# Output of a DFT surrogate for possibly hypothetical materials

Crystal	Theory	Remark	Reversible work per unit area to separate the interface into two free surfaces [J m⁻²]
In2O3(01−12) (corundum type)/Cu3Au(111) interface	ML-r2SCAN+rVV10	this method failed a lab check	1.58
Pb-terminated tetragonal perovskite-structured PbTiO3(100)/In(101) interface	ML-r2SCAN+rVV10	this method failed a lab check	0.52
Ga-terminated 211 MAX-structured Ti2GaC(0001)/Rh(111) interface	ML-r2SCAN+rVV10	this method failed a lab check	4.53
TiO2(101) (anatase type)/AgMg(110) interface	ML-r2SCAN+rVV10	this method failed a lab check	1.12
MnP-structured PtSi(011)/Sr(111) interface	ML-r2SCAN+rVV10	this method failed a lab check	2.36
ζ-Fe2N-structured Mo2C(110)/V(110) interface	ML-r2SCAN+rVV10	this method failed a lab check	5.18
Co2Si-structured Ni2Si(101)/RuAl(110) interface	ML-r2SCAN+rVV10	this method failed a lab check	4.14
Zn(0001) on HfO2(100) (polar orthorhombic hafnia structure)	ML-r2SCAN+rVV10	this method failed a lab check	0.53
anti-anatase-structured Mo2N(100)/Pt(001) interface	ML-r2SCAN+rVV10	this method failed a lab check	4.22
CrB-structured VB(111)/Ni(001) interface	ML-r2SCAN+rVV10	this method failed a lab check	5.09
orthorhombic perovskite-structured YAlO3(001)/Os(0001) interface	ML-r2SCAN+rVV10	this method failed a lab check	1.71
X1 oxyorthosilicate-structured La2SiO5(100)/Sn(100) interface	ML-r2SCAN+rVV10	this method failed a lab check	0.70
orthorhombic perovskite-structured LaInO3(010)/Cu(001) interface	ML-r2SCAN+rVV10	this method failed a lab check	2.13
Ta(110) on CeO2(111) (fluorite structure)	ML-r2SCAN+rVV10	this method failed a lab check	2.92
Ag(001) on LaB6(111) (calcium hexaboride structure)	ML-r2SCAN+rVV10	this method failed a lab check	1.38
Fe2P-structured Pd2Si(11−21)/CuPd(110) interface	ML-r2SCAN+rVV10	this method failed a lab check	3.31